P63/mmc Pt2Si3(0001) on I4/mmm OsAl2(001)
functional: ML-r²SCAN+rVV10 with HSE06 band edges
remark: this method failed a lab check
Schottky barrier height for electrons: 0.51 eV

Ta$_3$AlC$_2$(0001) deposited on FeS$_2$(100)
functional: ML-r²SCAN+rVV10 with HSE06 band edges
remark: this method failed a lab check
Schottky barrier height for electrons: 0.34 eV

LaRh$_2$(110) deposited on Th$_3$Sb$_4$(110)
functional: ML-r²SCAN+rVV10 with HSE06 band edges
remark: this method failed a lab check
Schottky barrier height for electrons: -0.05 eV

LaCu$_2$(10$\bar{1}$0) deposited on SrS(100)
functional: ML-r²SCAN+rVV10 with HSE06 band edges
remark: this method failed a lab check
Schottky barrier height for electrons: 0.72 eV

Pd$_{20}$Te$_7$(01$\bar{1}$2) deposited on TmN(100)
functional: ML-r²SCAN+rVV10 with HSE06 band edges
remark: this method failed a lab check; 4f levels left out
Schottky barrier height for electrons: 0.23 eV

Ir$_3$Si$_4$(100) deposited on RuTe$_2$(100)
functional: ML-r²SCAN+rVV10 with HSE06 band edges
remark: this method failed a lab check
Schottky barrier height for electrons: -0.38 eV

TbHg(111)/K2PtCl6(111) stack
functional: ML-r²SCAN+rVV10 with HSE06 band edges
remark: this method failed a lab check; 4f levels left out
Schottky barrier height for electrons: 0.36 eV

IrO$_2$(110) deposited on ScF$_3$(110)
functional: ML-r²SCAN+rVV10 with HSE06 band edges
remark: this method failed a lab check
Schottky barrier height for electrons: 3.67 eV

LaPd$_3$(111) deposited on ErSF(001) (P4/nmm)
functional: ML-r²SCAN+rVV10 with HSE06 band edges
remark: this method failed a lab check; 4f levels left out
Schottky barrier height for electrons: -0.11 eV

Ra(110) deposited on hexagonal MoS$_2$(0001)
functional: ML-r²SCAN+rVV10 with HSE06 band edges
remark: this method failed a lab check
Schottky barrier height for electrons: 0.43 eV

Ti$_3$O(10$\bar{1}$0) deposited on La$_2$O$_2$Te(101)
functional: ML-r²SCAN+rVV10 with HSE06 band edges
remark: this method failed a lab check
Schottky barrier height for electrons: 0.53 eV

P6222 NbSi2(0001) on I-42d CuAlS2(101)
functional: ML-r²SCAN+rVV10 with HSE06 band edges
remark: this method failed a lab check
Schottky barrier height for electrons: 1.69 eV

Cu(100) deposited on Cu$_3$AsS$_4$(110)
functional: ML-r²SCAN+rVV10 with HSE06 band edges
remark: this method failed a lab check
Schottky barrier height for electrons: 0.39 eV

LuMg(111) deposited on tetragonal GeO$_2$(101)
functional: ML-r²SCAN+rVV10 with HSE06 band edges
remark: this method failed a lab check
Schottky barrier height for electrons: -0.03 eV

V$_3$Sn(100) deposited on TiNiSn(110), fit 2
functional: ML-r²SCAN+rVV10 with HSE06 band edges
remark: this method failed a lab check
Schottky barrier height for electrons: 0.08 eV

P63/mmc Ru(10-10) on P-3m1 CaMg2Sb2(0001)
functional: ML-r²SCAN+rVV10 with HSE06 band edges
remark: this method failed a lab check
Schottky barrier height for electrons: 0.39 eV

V(100) deposited on LiC(101)
functional: ML-r²SCAN+rVV10 with HSE06 band edges
remark: this method failed a lab check
Schottky barrier height for electrons: 0.52 eV

MoN(10$\bar{1}$0) deposited on InP(110)
functional: ML-r²SCAN+rVV10 with HSE06 band edges
remark: this method failed a lab check
Schottky barrier height for electrons: 0.22 eV

NbRu(111) deposited on Ta$_2$O$_5$(100)
functional: ML-r²SCAN+rVV10 with HSE06 band edges
remark: this method failed a lab check
Schottky barrier height for electrons: 0.56 eV

PrHg(110) deposited on NaRhO$_2$(10$\bar{1}$4)
functional: ML-r²SCAN+rVV10 with HSE06 band edges
remark: this method failed a lab check; 4f levels left out
Schottky barrier height for electrons: 1.52 eV

MgAu(100) deposited on InN(11$\bar{2}$0)
functional: ML-r²SCAN+rVV10 with HSE06 band edges
remark: this method failed a lab check
Schottky barrier height for electrons: -0.75 eV

Pd$_7$Se$_4$(010) deposited on Y$_2$Ti$_2$O$_7$(100)
functional: ML-r²SCAN+rVV10 with HSE06 band edges
remark: this method failed a lab check
Schottky barrier height for electrons: 1.53 eV

R-3c Ti2O3(0001) on R-3c Ga2O3(0001)
functional: ML-r²SCAN+rVV10 with HSE06 band edges
remark: this method failed a lab check
Schottky barrier height for electrons: 0.28 eV

Ni$_3$P(110) deposited on rhombohedral Ga$_2$O$_3$(0001)
functional: ML-r²SCAN+rVV10 with HSE06 band edges
remark: this method failed a lab check
Schottky barrier height for electrons: 1.55 eV

P42/mnm MoO2(001) on Fmmm Rb2P3(111)
functional: ML-r²SCAN+rVV10 with HSE06 band edges
remark: this method failed a lab check
Schottky barrier height for electrons: 0.96 eV

Pm-3m LaZn(100) on Pnma Sr3GeO(010)
functional: ML-r²SCAN+rVV10 with HSE06 band edges
remark: this method failed a lab check
Schottky barrier height for electrons: 0.69 eV

YAg(100) deposited on MgP$_2$O$_6$(001) (P4$_2$/mnm), fit 2
functional: ML-r²SCAN+rVV10 with HSE06 band edges
remark: this method failed a lab check
Schottky barrier height for electrons: 2.18 eV

YGe(010) deposited on MgTa$_2$O$_6$(100)
functional: ML-r²SCAN+rVV10 with HSE06 band edges
remark: this method failed a lab check
Schottky barrier height for electrons: 0.32 eV

Pnma NiSi(001) on Fm-3m Rb2Te(110), fit 3
functional: ML-r²SCAN+rVV10 with HSE06 band edges
remark: this method failed a lab check
Schottky barrier height for electrons: 0.77 eV

Pm-3m Ti3InN(110) on P31c Si3N4(10-10)
functional: ML-r²SCAN+rVV10 with HSE06 band edges
remark: this method failed a lab check
Schottky barrier height for electrons: 3.60 eV

Fm-3m Pt(110) on R-3m Bi2Te3(0001)
functional: ML-r²SCAN+rVV10 with HSE06 band edges
remark: this method failed a lab check
Schottky barrier height for electrons: -0.47 eV

Pnma Ni2Si(100) on I-42d MgGeAs2(100)
functional: ML-r²SCAN+rVV10 with HSE06 band edges
remark: this method failed a lab check
Schottky barrier height for electrons: 0.95 eV